Estimates, from a fitted model

For each compound: ML-estimated E_g [electron-volts]; ML-estimated Debye temperature θ_D [K]
Al2SnSe: 1.51, 296
TlHg3Sb2I3: 1.51, 107
ZnGaAs2: 1.15, 318
KSmBiF6: 4.89, 272
CuGa0.99In0.01S2: 2.44, 350
Bi2Se1.96S0.04Te: 0.26, 171
Ag2.3Cu0.7PS4: 2.37, 222
NaKCr2O7: 2.29, 288
Pb0.92Sn0.08S: 0.47, 198
GaSb0.99Mg0.01: 0.71, 267
Lu0.9985Ce0.0015FeO3: 2.00, 455
Sm0.96Ce0.04H3O3: 5.45, 389
Ba2Mn0.85Fe0.15Se3 (Pnma, No. 62): 1.95, 206
Gd9Nb2Bi6I3O26: 2.72, 281
Sb1.9As0.1S3: 1.71, 211
In4SnTe7: 1.05, 157
Ba2Y0.8La0.2TaO6: 4.58, 420
CsTb9(Sr2Se9)2: 1.98, 217
Y3NbO5: 1.01, 471
GeTa4O8: 0.60, 380
Al0.2Ga1.8Se3: 2.36, 242
KCaF3: 10.86, 419
CaP2H2O7: 7.87, 450
Gd3SiAgO7: 4.26, 368